Machine-learning estimates for possibly hypothetical materials

ML-r2SCAN run on Ta15Mo in Cmmm finished: bare plasma frequency ωpl = 7.05 eV